# Surrogate-model predictions for known or invented materials (not first-principles results)

ML-r²SCAN predicts that a-Al2O3-SiO2-SrO (37 mol% Al2O3 and 8.2 mol% SrO, balance SiO2) (remark: a learned potential made the glass) has a total dielectric constant (electronic + ionic) of 6.5.
ML-r2SCAN+rVV10 predicts that a-Si0.68P0.32O0.46N1.13 (remark: a learned potential made the glass) has a dens. of 3.0 g/cc.
ML-r2SCAN with HSE06's shift gives a-Se43Te33Ge14As10 (remark: a learned potential made the glass; this method failed a lab check) a predicted optical band gap (Tauc) of 1.1 eV.
ML-r2SCAN+rVV10 predicts that a-H40Ta39B21 (1.761 g/cm3) (remark: a learned potential made the glass) has a modulus of elasticity in tension of 157 GPa.
an ML model of a learned potential predicts that a-Se67Te18Sb8As7 has a dens. of 4.7 g/cc.
ML-r2SCAN+rVV10 gives a-Si0.54H0.46 (2.102 g/cm3) (remark: a learned potential made the glass) a formation energy per atom of 0.2 eV atom⁻¹.
ML-r²SCAN predicts that amorphous Co92Hf8 (remark: a learned potential made the glass; the modulus is about 15% above a fully relaxed glass's) has a modulus of elasticity in tension of 156 GPa.
ML-HSE gives BaCaF4 (barium calcium fluoride) [P-1, No. 2] an electronic part of the relative permittivity (εel) of 2.2.